Surrogate-model predictions

[ML-estimated HSE06 hybrid DFT] C-type Y2O3, defect pair of substitutional nitrogen on the oxygen site and substitutional cadmium on the yttrium site (remark: shallow levels aren't counted): (-1/-2) defect level above the top of the valence band = 2.99 eV
[surrogate HSE06 hybrid DFT] A-type La2O3, defect pair of a sodium interstitial defect and substitutional carbon on the oxygen site (remark: shallow levels aren't counted): (+7/+5) defect level above the top of the valence band = 2.35 eV
[estimated HSE06 hybrid DFT] monoclinic HfO2 (space group P21/c), K on Hf's site next to Si on Hf's site (remark: shallow levels aren't counted): (0/-1) defect level above the top of the valence band = 1.11 eV
[estimated HSE06 hybrid DFT] wurtzite ZnO, defect pair of substitutional phosphorus on the oxygen site and substitutional carbon on the oxygen site (remark: shallow levels aren't counted): (+4/+3) defect level above the top of the valence band = 0.14 eV
[surrogate HSE06 hybrid DFT] MgO (space group Fm-3m), Nb on Mg's site next to interstitial N (remark: shallow levels aren't counted): (+4/+3) defect level above the top of the valence band = 0.61 eV
[ML-predicted HSE06 hybrid DFT] zincblende GaP, defect pair of a fluorine interstitial defect and substitutional carbon on the gallium site (remark: shallow levels aren't counted): (+1/0) defect level above the top of the valence band = 0.18 eV
[estimated HSE06 hybrid DFT] β-Ga2O3 (space group C2/m, no. 12), defect pair of a copper interstitial defect and substitutional magnesium on the gallium site (remark: shallow levels aren't counted): (+2/+1) defect level above the top of the valence band = 0.27 eV
[ML-predicted HSE06 hybrid DFT] wurtzite AlN, defect pair of the aluminum vacancy and substitutional iron on the aluminum site (remark: shallow levels aren't counted): (-1/-2) defect level above the top of the valence band = 2.38 eV
[ML-estimated HSE06 hybrid DFT] Si-I, defect pair of a vanadium interstitial defect and a carbon interstitial defect (remark: shallow levels aren't counted): (+1/0) defect level above the top of the valence band = 0.77 eV
[ML-HSE06 hybrid DFT] cubic BAs, defect pair of a hydrogen interstitial defect and substitutional lutetium on the boron site (remark: shallow levels aren't counted): (+1/-1) defect level above the top of the valence band = 0.97 eV
[ML-estimated HSE06 hybrid DFT] HfZrO4 (space group Pc), Al on Zr's site next to Fe on Zr's site, an ordered alloy (remark: shallow levels aren't counted): (-4/-5) defect level above the top of the valence band = 5.51 eV
[ML-HSE06 hybrid DFT] hexagonal GaN, defect pair of a cobalt interstitial defect and substitutional arsenic on the nitrogen site (remark: shallow levels aren't counted): (+3/+2) defect level above the top of the valence band = 0.44 eV
[ML-predicted HSE06 hybrid DFT] 2H-MoS2 (space group P63/mmc), Cl on S's site next to interstitial Li (remark: shallow levels aren't counted): (+1/0) defect level above the top of the valence band = 1.3 eV
[surrogate HSE06 hybrid DFT] h-BN, defect pair of substitutional yttrium on the boron site and substitutional silicon on the nitrogen site (remark: shallow levels aren't counted): (+2/+1) defect level above the top of the valence band = 1.5 eV
[estimated HSE06 hybrid DFT] 3C-SiC (space group F-43m), In on C's site next to P on Si's site (remark: shallow levels aren't counted): (+1/0) defect level above the top of the valence band = 0.96 eV
[surrogate HSE06 hybrid DFT] m-ZrO2, defect pair of substitutional titanium on the zirconium site and an oxygen-on-zirconium antisite (remark: shallow levels aren't counted): (-3/-4) defect level above the top of the valence band = 4.35 eV